# Machine-learning estimates for possibly hypothetical materials

Within ML-r²SCAN with HSE06's shift, glassy Te-Ge-Nb-Zr-O (cation ratio Te:Ge:Nb:Zr = 72:19:5:4) (remark: a learned potential made the glass; this method failed a lab check) is found to have an estimated Tauc-plot optical bandgap of 3.71 eV.
Sr4Ca2Ir3F3 (P4/mmm) was studied in ML-r²SCAN+rVV10, where its estimated band gap equals 0.00 eV.
CaCu2Se2 (I41/amd) was studied in ML-DFT-r2SCAN, where its estimated band gap equals 1.82 eV.
Within ML-RPBE, a (001)-oriented Nb2N surface (I41/amd, tetragonal) is found to have a RPBE ΔE_ads(*C) of 0.44 eV.
Within ML-DFT-r2SCAN, a dilute Y solute in Nb (Im-3m) is found to have an enthalpy of solution from the pure element of 1.49 eV.
a (114)-oriented Ti4AlIn9Pd17 surface (I4/mmm, tetragonal) was studied in ML-DFT-r2SCAN, where its energy of adsorption of CO (r²SCAN meta-GGA) equals -1.48 eV.
Within ML-DFT-r2SCAN, a-SiO2 with a crystalline Mo3ZrN4 metal gate (remark: a learned potential made the glass) is found to have a W_sep (unrelaxed) of 1.07 J m-2.
Within ML-r²SCAN+U, SrLiNiMoF9 (Cm, monoclinic) is found to have a hole mass of 23.4 m0.
La2CuBiS5 (Ima2, orthorhombic) was studied in ML-GW (G0W0 from r²SCAN), where its estimated band gap equals 1.65 eV.
MnBe2Sb2 (P-3m1) was studied in ML-r²SCANh, where its estimated band gap equals 0.42 eV.
Within ML-r²SCAN+rVV10, Pt(111) on W2C(101) (ζ-Fe2N structure) (remark: this method failed a lab check) is found to have a work of interfacial separation per unit area of 4.42 J m-2.
Within ML-DFT-r2SCAN, F in Ag at 550 K is found to have a ΔG_seg (bulk → GB) of -0.62 eV.
glassy Sc-Si-La-O (cation ratio Sc:Si:La = 50:46:4) was studied in an ML model of a learned potential, where its mass per unit volume equals 3.20 g/cc.
Within ML-r²SCAN with HSE06 band edges, Li on Sn's site in CdGaAlSnP4 (I-4) (in the growth that favours it most) (remark: further charges may be stable) is found to have a formation energy with the Fermi level at midgap of 1.91 eV.
BaSnH10C9O7 (Amm2) was studied in ML-DFT-r2SCAN, where its hole mass equals 2.14 m0.
Within ML-DFT-r2SCAN, amorphous titanium-iron-strontium (68 at.% Ti, 21 at.% Fe and 11 at.% Sr) (remark: a learned potential made the glass) is found to have an energy of formation of 0.16 eV atom⁻¹.